# ML estimates for materials that may not exist

formula & functional & remark & reversible work per unit area to separate the interface into two free surfaces [J/m²] \\
\hline
Co (0001)/Ti-ended Ti$_2$SnC (0001) stack & ML-r²SCAN+rVV10 & this method failed a lab check & 4.94 \\
Au (001)/TiAl-ended Ti$_3$AlC (001) stack & ML-r²SCAN+rVV10 & this method failed a lab check & 3.42 \\